Estimates for ideal, clean interfaces

Pm-3m NdZn(110) on top of Cmcm InI(010); ML-r²SCAN+rVV10 (remark: this method failed a lab check: work of separation); W<sub>sep</sub>: 1.2 J/m2